Surrogate-model predictions

formula; case; functional; reaction energy gain for Be_Al(-1) + Ge_Al(-1) → Be_Al–Ge_Al(-2) [eV]
α-Al2O3; one Ge atom in place of a host Al atom with the Be-on-Al substitution as its nearest neighbour; surrogate HSE06; -0.25